A fitted model's guesses for materials that may not exist:

ML-r2SCAN meta-GGA run on amorphous SiO2/HfO2 gate stack with 75% Ca–25% Ta oxide dipole layer (remark: a learned potential made the glass; this method failed a lab check; the HfO2 is largely crystalline) finished: threshold voltage shift = -0.703 V
ML-r2SCAN meta-GGA run on amorphous SiO2/HfO2 gate stack with 75% Sn–25% La oxide dipole layer (remark: a learned potential made the glass; this method failed a lab check; the HfO2 is largely crystalline) finished: threshold voltage shift = -0.196 V
ML-r2SCAN meta-GGA run on amorphous SiO2/HfO2 gate stack with 75% Dy–25% Tc oxide dipole layer (remark: a learned potential made the glass; this method failed a lab check; the HfO2 is largely crystalline) finished: threshold voltage shift = -0.334 V
ML-r2SCAN meta-GGA run on amorphous SiO2/HfO2 with an oxide layer of 75% Rb and 25% Sc (remark: a learned potential made the glass; this method failed a lab check; the HfO2 is largely crystalline) finished: threshold voltage shift = -1.669 V
ML-r2SCAN meta-GGA run on amorphous SiO2/HfO2 gate stack with 50% B–50% P oxide dipole layer (remark: a learned potential made the glass; this method failed a lab check; the HfO2 is largely crystalline) finished: threshold voltage shift = -0.355 V
ML-r2SCAN meta-GGA run on amorphous SiO2/HfO2 with an oxide layer of 50% Rb and 50% Hg (remark: a learned potential made the glass; this method failed a lab check; the HfO2 is largely crystalline) finished: threshold voltage shift = -1.560 V
ML-r2SCAN meta-GGA run on amorphous SiO2/HfO2 gate stack with 75% Po–25% Nb oxide dipole layer (remark: a learned potential made the glass; this method failed a lab check; the HfO2 is largely crystalline) finished: threshold voltage shift = -0.855 V
ML-r2SCAN meta-GGA run on amorphous SiO2/HfO2 gate stack with 75% Ge–25% Be oxide dipole layer (remark: a learned potential made the glass; this method failed a lab check; the HfO2 is largely crystalline) finished: threshold voltage shift = 0.012 V
ML-r2SCAN meta-GGA run on amorphous SiO2/HfO2 with an oxide layer of 50% Dy and 50% Rb, at 3.6×10¹⁴ cations/cm² (remark: a learned potential made the glass; this method failed a lab check; the HfO2 is largely crystalline) finished: threshold voltage shift = -1.199 V
ML-r2SCAN meta-GGA run on amorphous SiO2/HfO2 gate stack with 75% Zr–25% Ga oxide dipole layer (remark: a learned potential made the glass; this method failed a lab check; the HfO2 is largely crystalline) finished: threshold voltage shift = -0.048 V
ML-r2SCAN meta-GGA run on amorphous SiO2/HfO2 with an oxide layer of 75% Ce and 25% Na (remark: a learned potential made the glass; this method failed a lab check; the HfO2 is largely crystalline) finished: threshold voltage shift = -0.714 V
ML-r2SCAN meta-GGA run on amorphous SiO2/HfO2 with an oxide layer of 50% Nd and 50% U, at 3.6×10¹⁴ cations/cm² (remark: a learned potential made the glass; this method failed a lab check; the HfO2 is largely crystalline) finished: threshold voltage shift = -0.281 V